Machine-learning estimates, not calculations

| Crystal | Method | Remark | Ideal work of separation [J m-2] |
|---|---|---|---|
| P4/mcc NbTe4(100) on Pm-3m NbIr3(110) | ML-predicted r2SCAN+rVV10 | - | 2.33 |
| Pm-3m CoGa(110) on I4/mcm Nb5Si3(100) | ML-predicted r2SCAN+rVV10 | - | 3.52 |
| P4mm PbTiO<sub>3</sub>(100) on top of P-3m1 BaMg<sub>2</sub>Bi<sub>2</sub>(0001) | ML-predicted r2SCAN+rVV10 | - | 1.34 |
| Im-3m Mo(110) on top of Fm-3m NaH(100) | ML-predicted r2SCAN+rVV10 | this method failed a lab check: work of separation | 1.11 |
| Im-3m Nb(100) on top of I222 Ag<sub>2</sub>BaSnS<sub>4</sub>(010) | ML-predicted r2SCAN+rVV10 | this method failed a lab check: work of separation | 2.89 |
| I4/mmm Gd<sub>2</sub>BiO<sub>2</sub>(103) on top of P6<sub>3</sub>/mmc Tc(10-10) | ML-predicted r2SCAN+rVV10 | - | 2.54 |
| Fd-3m YNi<sub>2</sub>(111) on top of Im-3m Cs(111) | ML-predicted r2SCAN+rVV10 | - | 0.76 |
| I4/mcm CuAl<sub>2</sub>(110) on top of Cmcm CrB(010) | ML-predicted r2SCAN+rVV10 | - | 4.41 |
| Pnma MoGe<sub>2</sub>(101) on top of P-31m CaSb<sub>2</sub>O<sub>6</sub>(10-12) | ML-predicted r2SCAN+rVV10 | this method failed a lab check: work of separation | 1.76 |
| Pm-3m PdCu<sub>3</sub>(111) on top of Fm-3m Co<sub>2</sub>FeAl(111) | ML-predicted r2SCAN+rVV10 | - | 3.24 |
| R-3m RbTbS<sub>2</sub>(10-14) on top of Ibam SiS<sub>2</sub>(110) | ML-predicted r2SCAN+rVV10 | - | 0.2 |
| P6<sub>3</sub>/mmc Nb<sub>2</sub>GaC(0001) on top of P4<sub>2</sub>/mnm Ti<sub>2</sub>N(110) | ML-predicted r2SCAN+rVV10 | - | 4.16 |
| P-3m1 Tm<sub>2</sub>O<sub>2</sub>S(0001) on top of P6<sub>3</sub>/m Si<sub>3</sub>N<sub>4</sub>(0001) | ML-predicted r2SCAN+rVV10 | - | 3.46 |
| Fd-3m ZrW<sub>2</sub>(110) on top of P6/mmm NbB<sub>2</sub>(10-11) | ML-predicted r2SCAN+rVV10 | - | 4.5 |
| Fm-3m TiN(100) on top of Pm-3m SrMg(110) | ML-predicted r2SCAN+rVV10 | - | 1.24 |
| Im-3m Na(110) on top of I4/mcm Mo<sub>2</sub>B(001) | ML-predicted r2SCAN+rVV10 | - | 1.54 |
| Ir(111) bonded to molybdenum disilicide-structured WSi<sub>2</sub>(110) | ML-predicted r2SCAN+rVV10 | this method has passed no lab check, and failed one on pairs that react | 4.75 |
| Fm-3m Rb2Se(110) on F-43m TmNiSb(110) | ML-predicted r2SCAN+rVV10 | - | 0.88 |
| P4/nmm TaMoN(001) on top of R-3m RbLaSe<sub>2</sub>(10-14) | ML-predicted r2SCAN+rVV10 | this method failed a lab check: work of separation | 0.86 |
| P-3m1 Sb<sub>2</sub>Te(0001) on top of R-3m RbTmO<sub>2</sub>(10-14) | ML-predicted r2SCAN+rVV10 | this method failed a lab check: work of separation | 0.34 |
| Cmcm ScGe<sub>2</sub>(010) on top of P6<sub>3</sub>/mcm Zr<sub>5</sub>Si<sub>3</sub>(10-10) | ML-predicted r2SCAN+rVV10 | - | 3.88 |
| P-3m1 Sb2Te(0001) on I4/mmm WSi2(110) | ML-predicted r2SCAN+rVV10 | - | 1.78 |
| Fm-3m HfC(100) on I-42d MgGeP2(001) | ML-predicted r2SCAN+rVV10 | this method failed a lab check: work of separation | 1.7 |
| P-6m2 MoP(10-10) on top of R3m MoS<sub>2</sub>(0001) | ML-predicted r2SCAN+rVV10 | this method failed a lab check: work of separation | 0.37 |
| P63/mmc C(0001) on F-43m SiC(110) | ML-predicted r2SCAN+rVV10 | this method failed a lab check: work of separation | 0.4 |
| P4/mmm FePt(101) on top of Cmce CoGe<sub>2</sub>(110) | ML-predicted r2SCAN+rVV10 | - | 3.1 |
| Fm-3m DyH<sub>2</sub>(111) on top of Pnnm NiSb<sub>2</sub>(010) | ML-predicted r2SCAN+rVV10 | - | 1.46 |
| P63/mmc Nb2GaC(0001) on F-43m BP(111)B | ML-predicted r2SCAN+rVV10 | this method failed a lab check: work of separation | 3.91 |
| Pm-3m PrMg(100) on top of R3m MoS<sub>2</sub>(0001) | ML-predicted r2SCAN+rVV10 | this method failed a lab check: work of separation | 1.38 |
| Fm-3m NdSe(100) on top of P6<sub>3</sub>mc AlN(10-10) | ML-predicted r2SCAN+rVV10 | this method failed a lab check: work of separation | 1.34 |
| Fm-3m Cu(100) on top of Pnma GdGaO<sub>3</sub>(100) | ML-predicted r2SCAN+rVV10 | this method failed a lab check: work of separation | 1.35 |
| P2<sub>1</sub>3 RhSi(110) on top of P2<sub>1</sub>3 PtAl(100) | ML-predicted r2SCAN+rVV10 | - | 2.71 |